CaZrSi3O9 (R32) by ML-DFT (r2SCAN) → E_CB2 − E_CB1 0.06 eV
Sn4PbS5 (I4) by ML-DFT (r2SCAN) → E_CB2 − E_CB1 0.28 eV
B2As4Pb9O18 (R-3, no. 148) by ML-DFT (r2SCAN) → E_CB2 − E_CB1 0.12 eV
sodium barium lanthanum selenide (NaBa2LaSe4) (P2/m, no. 10) by ML-r2SCAN+rVV10 → E_CB2 − E_CB1 0.69 eV
Mg6N3H2Cl (P-3m1, no. 164) by ML-DFT (r2SCAN) → E_CB2 − E_CB1 0.59 eV
barium strontium indium oxide (BaSr2In2O6) (I4/mmm, no. 139) by ML-DFT (r2SCAN) → E_CB2 − E_CB1 1.97 eV
ZrAl3Zn8GeP3O24 (Imm2) by ML-DFT (r2SCAN) → E_CB2 − E_CB1 1.06 eV
rubidium tin arsenide (Rb2Sn5As6) (I-43m, no. 217) by ML-r2SCAN+rVV10 → E_CB2 − E_CB1 0.29 eV